# Properties predicted by machine learning for possibly hypothetical materials (not simulated directly)

formula & space group & method & B_0 [GPa] \\
\hline
K2SrTiC3O10 & R-3m & ML-DFT (r2SCAN) & 59 \\
TcCoGa & I4mm, No. 107 & ML-DFT (r2SCAN) & 211 \\
LiRhZnSn & F-43m, No. 216 & ML-r²SCAN+rVV10 & 121 \\
SrCaAu3 & Cmcm & ML-DFT (r2SCAN) & 55 \\
K2Al4GeSiAs2 & P21/c, No. 14 & ML-r²SCAN+rVV10 & 43 \\
Rh(SeO4)F & P-1, No. 2 & ML-DFT (r2SCAN) & 60 \\
Y2Hf7MgSeO20 & R3m & ML-r²SCAN+rVV10 & 180 \\
W3NiH3 & Cmcm, No. 63 & ML-DFT (r2SCAN) & 273 \\
HfPt2Zn & Pmmn, No. 59 & ML-DFT (r2SCAN) & 198 \\
Sc3Zn12Cr2Ru6Pt3 & P2, No. 3 & ML-DFT (r2SCAN) & 156 \\
Co2Ga5 & C2/m, No. 12 & ML-DFT (r2SCAN) & 115 \\
La2Zn2BaGa & P3m1, No. 156 & ML-DFT (r2SCAN) & 35 \\